These calculated values have been blurred a little, so none is exact.

Applied to 1L-MoSeS/1L-HfSeS, approximate r²SCAN+rVV10 with HSE06 band edges gives the conduction band lineup (top layer measured from the bottom layer) as 0.35 eV.
Density functional theory with approximate DFT-r2SCAN puts the formation energy of a vacancy for vacancy-assisted diffusion of substitutional In on Ti sites in hcp titanium at about 1.99 eV.
When C on Al's site next to C on O's site in α-Al2O3 (R-3c) (remark: a level of C_Al–C_O may be missing) is treated with approximate PBE0, the Eb (positive if bound) for (C_Al-C_O)⁻ from C_Al⁰ + C_O⁻ is 5.29 eV.
The value we adopt for the approximate DFT-HSE06 change in the band offsets of AlAs relative to GaAs of substitutional Bi on the As site at the AlAs/GaAs(001) interface (1.56×10¹⁴ per cm²) is 0.0 eV.
Based on approximate DFT-r2SCAN, the E_seg (relative to bulk In0.5Al0.5P) for Sn replacing Al, Ga or In at the interface of In0.5Al0.5P grown on (001) In0.5Ga0.5P (1.55×10¹⁴ per cm²) is estimated at 0.0 eV.
Estimated p-type SBH for the VSi2/CdS(10-10) interface (remark: this method failed a lab check: a barrier's change between two contacts on one III–V crystal; this method failed a lab check: a barrier's change between two nitrides or other such compounds on Si or Ge) (approximate r²SCAN with HSE06 band edges): 2.0 eV.
Question: For migration of the Ti interstitial in bixbyite indium sesquioxide (charge state +4) (remark: In r2SCAN a form with the displaced host atom further from the guest, or the host further rearranged, lies up to 0.2 eV below the lowest compact form), what is the migration barrier for 3D diffusion in approximate DFT-r2SCAN? Answer: about 1.3 eV.
The predicted unrelaxed interfacial separation energy per unit area for a Mo3Be gate on a-SiO2 (remark: a learned potential made the glass), using approximate DFT-r2SCAN, is about 1.72 J m-2.
